Task: estimate the ML-r²SCAN+rVV10 result for Ca2ZrSe4 [Pbam, #55].
Answer: formation energy -1.96 eV per atom

Task: estimate the ML-r²SCAN+rVV10 result for Cmcm ScGe(111) covered by Im-3m Fe(110) (remark: this method failed a lab check).
Answer: work of separation 3.43 J/m²